{"formula": "Ca₄TiN₄", "sg": "P1̄, triclinic", "case": "at 300 kelvin", "xc": "ML-DFT-r2SCAN", "frequency ω at which the normalized cumulative κ_L reaches 90% [cm^-1]": 212}
{"formula": "Sc2NiSn6", "sg": "Cmmm", "xc": "ML-DFT-r2SCAN", "absorptive part of the interband relative permittivity at 0.5 eV": 64}
{"formula": "Ag₃Te₂", "sg": "P4̄2₁m, tetragonal", "xc": "ML-DFT-r2SCAN", "elastic anisotropy (universal index)": 0.67}
{"formula": "Sn(100)–AlPO₄(101̄2) (berlinite type) interface", "xc": "ML-r2SCAN+rVV10", "remark": "this method failed a lab check", "contact angle θ [deg]": 123}
{"formula": "MgAg₆", "sg": "R3̄m, rhombohedral", "xc": "ML-DFT-r2SCAN", "bare intraband plasma frequency ħω_p [eV]": 8.57}
{"formula": "I4/mcm CsN3(100) on Pn-3m Ag2O(110)", "xc": "ML-r2SCAN+rVV10 with HSE06 band edges", "conduction-band edge of CsN₃ above that of Ag₂O [eV]": 3.09}
{"formula": "YInF6", "sg": "Fm-3m", "xc": "ML-DFT-r2SCAN", "phonon free energy at 100 K [meV/atom]": 40.5}
{"formula": "Ti2AlGe3", "sg": "P4/mbm", "xc": "ML-DFT-r2SCAN", "S-wave velocity V_S [km/s]": 3.81}
{"formula": "MnMo₆Te₆", "sg": "C2, monoclinic", "xc": "ML-r2SCAN+rVV10", "largest intraband plasma frequency [eV]": 1.70}
{"formula": "Zn₂Co₄O₃F₉", "sg": "P4₂/m, tetragonal", "xc": "ML-r2SCAN+U shifted to the HSE06 gap", "linear absorption coefficient (direct transitions, 589 nm) [per μm]": 0.4}
{"formula": "AuPt₄Ge₄", "sg": "I4/m, tetragonal", "xc": "ML-DFT-r2SCAN", "hyperbolic window width [eV]": 0.000}
{"formula": "BeZnO3F", "sg": "I4mm", "xc": "ML-r2SCAN+U shifted to the HSE06 gap", "refractive index n_c at 589 nm": 1.74}
{"formula": "MnNb₈V₄Ru₃", "sg": "I4mm, tetragonal", "xc": "ML-DFT-r2SCAN", "DOS(E_F) [per eV per atom]": 0.628}
{"formula": "Na6ICl3F2", "sg": "P-1", "xc": "ML-r2SCAN + SOC", "spin-orbit-induced spin splitting in the conduction band [meV]": 0.0}
{"formula": "TbPt₄B₄", "sg": "P4₂/n, tetragonal", "xc": "ML-DFT-r2SCAN", "absorptive part of the interband relative permittivity at 1.5 eV": 19.0}
{"formula": "Ti₂CrMg", "sg": "P4/mmm, tetragonal", "xc": "ML-DFT-r2SCAN", "maximum local moment m_max [μ_B]": 1.93}
{"formula": "Cm AlGa₃N₄(010) [wurtzite (11-20)] covered by Pnma Ir₃Si₄(100)", "xc": "ML-r2SCAN+rVV10 with HSE06 band edges", "remark": "this method failed a lab check", "p-type Schottky barrier [eV]": 2.54}
{"formula": "IrZrAu₃", "sg": "C2/m, monoclinic", "xc": "ML-DFT-r2SCAN", "R(633 nm) [%]": 53.8}
{"formula": "Pr₂MnIr₃", "sg": "P6₃/mmc, hexagonal", "xc": "ML-DFT-r2SCAN", "Pugh's ductility index (B/G)": 2.84}
{"formula": "V₃B₁₂Mo₅C", "sg": "C2, monoclinic", "xc": "ML-DFT-r2SCAN", "R(450 nm) [%]": 51.0}
{"formula": "Ga₃Se₅S₂", "sg": "Pa3̄, cubic", "xc": "ML-DFT-r2SCAN", "S-wave velocity V_S [km/s]": 2.12}
{"formula": "K2U2SiO8F2", "sg": "I41/amd", "xc": "ML-r2SCAN shifted to the HSE06 gap + SOC", "RI at 589 nm (polarization ⊥ c)": 1.74}
{"formula": "Mn₂Cu₆Pt₃Au", "sg": "I4/mmm, tetragonal", "xc": "ML-DFT-r2SCAN", "elastic modulus c66 [GPa]": 82.1}
{"formula": "Sc3CBi3", "sg": "R-3", "xc": "ML-r2SCAN+rVV10", "theoretical density [g/cm^3]": 7.56}